About these data: all values are estimated by a machine-learned model of the named method and are neither calculated nor measured. Some random noise has been added.

System: an extra Ni atom between lattice sites at the interface of Hf5Si3 on Si (111) (remark: an idealized interface); functional: surrogate DFT-r2SCAN; solute segregation energy (energy with the dopant at its preferred interface site less that with it in the semiconductor): about -1.72 eV.
The binding energy (positive if they attract) (between neutral defects) obtained with surrogate DFT-HSE06 for a defect pair of a substitutional Al atom and a substitutional Y atom in diamond cubic elemental silicon (Fd-3m) is about 1.6 eV.
For the interfacial work of separation for the TiN (001)/bixbyite-type Y2O3 (110) interface after the addition of 10.1 O atoms per square nanometre (remark: not checked against measurements), the surrogate DFT-r2SCAN value is about 1.2 J/m2.
For Ag (111) on SiO2 (111) (α-cristobalite type) with Ti at 9.5 atoms per nm² trapped beneath the film (remark: not checked against measurements), the surrogate DFT-r2SCAN work of separation after relaxation is 1.62 J/m2.
System: a single vanadium interstitial bound to a vacancy whose nearest neighbours include one P in diamond cubic silicon (Fd-3m, no. 227); functional: surrogate DFT-HSE06; attachment energy (one extra neutral interstitial joining a neutral cluster, positive if bound): about 3.2 eV.
The table lists the surrogate DFT-HSE06 binding energy (positive if they attract) (between neutral defects) for interstitial Ni next to interstitial O in Cu2O (Pn-3m) as 1.7 eV.
The surrogate DFT-r2SCAN number for the segregation energy (best interface site versus semiconductor bulk, negative values favour pile-up) of a single Sn atom replacing Si at an interface site in the Rh (fcc)/Si (111) stack (remark: an idealized interface) is -0.1 eV.
For the dopant segregation energy for an interface between Ti3Rh5 and SiGe (110) containing B occupying one Si site (remark: an idealized interface), the surrogate DFT-r2SCAN value is -0.4 eV.
The surrogate DFT-HSE06 data give the pair binding energy (neutral defects, positive if bound) for interstitial C next to interstitial N in 3C-SiC (F-43m) as 2.14 eV.
The surrogate DFT-r2SCAN functional places the interfacial work of separation (both surfaces relaxed, impurity retained by the one that binds it more strongly) for O-terminated delafossite-type PtCoO2 (0001) covered first with O at a dose of 2.1e14 cm^-2 and then with Au (111) (remark: not checked against measurements) at about 0.19 J/m2.
The surrogate DFT-HSE06 result for the interstitial detachment energy (cost of moving the added interstitial far from the cluster, all species neutral) of a vacancy whose nearest neighbours include four Sb in α-germanium with a single Ti interstitial attached is 1.90 eV.
The surrogate DFT-HSE06 functional places the interstitial binding energy (relative to the existing neutral cluster and a distant neutral interstitial, positive if bound) for the defect in diamond-cubic germanium (Fd-3m, No. 227) made by adding interstitial Fe to the dopant-decorated vacancy SbV at 2.96 eV.
Surrogate DFT-HSE06 | a substitutional chromium impurity at the aluminum site neighboring a substitutional oxygen impurity at the nitrogen site in 2H-AlN | E_bind (neutral pair from neutral constituents, energy released on pairing) | 0.3 eV
Checked the surrogate DFT-HSE06 Eb (positive if bound) for neutral pair from neutral constituents for Ni at an interstitial site paired with P at the O position in tetragonal TiSrO3 and got 3.6 eV.
For the (Sc_Ge–v_Ge) defect complex in rutile GeO2 (P42/mnm, no. 136), we find the surrogate DFT-HSE06 binding energy E_b (isolated defects minus complex) for neutral pair from neutral constituents to be -0.8 eV.
